Machine-learning estimates, not calculations

Fd-3m LaRh2(111) on P-31m PbSb2O6(11-20); ML-predicted r²SCAN+rVV10 (remark: this method failed a lab check: work of separation); work per unit area to separate the interface into two free surfaces: 2.7 J/m²
cubic RbBr(110)/tetragonal CuBS2(101) interface; ML-predicted r²SCAN+rVV10; work per unit area to separate the interface into two free surfaces: 0.5 J/m²
tetragonal Ti5Se4(100)/tetragonal Nb3Si2(100) interface; ML-predicted r²SCAN+rVV10; work per unit area to separate the interface into two free surfaces: 1.7 J/m²
hexagonal Hf(10-10)/orthorhombic Cu2HgSiS4(010) interface; ML-predicted r²SCAN+rVV10 (remark: this method failed a lab check: work of separation); work per unit area to separate the interface into two free surfaces: 2.7 J/m²
P-62m TaN(10-10) on Fm-3m NaBr(100); ML-predicted r²SCAN+rVV10 (remark: this method failed a lab check: work of separation); work per unit area to separate the interface into two free surfaces: 0.9 J/m²
Ag(111)/NiSi2(110) interface; ML-predicted r²SCAN+rVV10 (remark: this method has passed no lab check, and failed one on pairs that react); reversible work per unit area to separate the interface into two free surfaces: 2.1 J/m²
Pm-3m TbHg(111) on P63/mmc TiSe(10-10); ML-predicted r²SCAN+rVV10; work per unit area to separate the interface into two free surfaces: 1.7 J/m²
I4/mmm VNi3(112) on P21/m NbSe3(10-1); ML-predicted r²SCAN+rVV10; work per unit area to separate the interface into two free surfaces: 1.6 J/m²
tetragonal TaO2(100)/monoclinic Ta2O5(100) interface; ML-predicted r²SCAN+rVV10 (remark: this method failed a lab check: work of separation); work per unit area to separate the interface into two free surfaces: 2.5 J/m²
orthorhombic BeO2H2(001)/rhombohedral GeTe(11-20) interface; ML-predicted r²SCAN+rVV10; work per unit area to separate the interface into two free surfaces: 0.3 J/m²
cubic Cs(100)/cubic NdSb(100) interface; ML-predicted r²SCAN+rVV10; work per unit area to separate the interface into two free surfaces: 0.4 J/m²
Pd(001)/polar orthorhombic hafnia-type ZrO2(100) interface; ML-predicted r²SCAN+rVV10 (remark: this method failed a lab check: a work of adhesion's change between two substrates); reversible work per unit area to separate the interface into two free surfaces: 1.4 J/m²
trigonal Sm2O2S(0001)/hexagonal Si3N4(0001) interface; ML-predicted r²SCAN+rVV10; work per unit area to separate the interface into two free surfaces: 3.2 J/m²
hexagonal LaSeF(10-10)/tetragonal PbClF(001) interface; ML-predicted r²SCAN+rVV10; work per unit area to separate the interface into two free surfaces: 0.5 J/m²
cubic NdZn(111)/orthorhombic Ga(100) interface; ML-predicted r²SCAN+rVV10; work per unit area to separate the interface into two free surfaces: 2.2 J/m²
Cmcm YSi(010) on Fm-3m CaS(100); ML-predicted r²SCAN+rVV10 (remark: this method failed a lab check: work of separation); work per unit area to separate the interface into two free surfaces: 0.6 J/m²
hexagonal Tl(10-10)/tetragonal FePt(101) interface; ML-predicted r²SCAN+rVV10; work per unit area to separate the interface into two free surfaces: 2 J/m²
tetragonal BaMoO4(001)/tetragonal Ba2ZnN2(001) interface; ML-predicted r²SCAN+rVV10; work per unit area to separate the interface into two free surfaces: 0.8 J/m²
CuPd(110)/Al2SiO5(001) interface; ML-predicted r²SCAN+rVV10 (remark: this method failed a lab check: a work of adhesion's change between two substrates); reversible work per unit area to separate the interface into two free surfaces: 0.9 J/m²
tetragonal MnPd(110)/orthorhombic PdGe(111) interface; ML-predicted r²SCAN+rVV10; work per unit area to separate the interface into two free surfaces: 2.7 J/m²
hexagonal Tl(10-10)/rhombohedral B6O(01-12) interface; ML-predicted r²SCAN+rVV10 (remark: this method failed a lab check: work of separation); work per unit area to separate the interface into two free surfaces: 1.6 J/m²
hexagonal HfB2(10-11)/tetragonal NbRu(101) interface; ML-predicted r²SCAN+rVV10; work per unit area to separate the interface into two free surfaces: 5.2 J/m²
P4/mmm MnPt(110) on Fd-3m SrPd2(110); ML-predicted r²SCAN+rVV10; work per unit area to separate the interface into two free surfaces: 2.9 J/m²
orthorhombic FeB(110)/monoclinic CuAl(001) interface; ML-predicted r²SCAN+rVV10; work per unit area to separate the interface into two free surfaces: 3.1 J/m²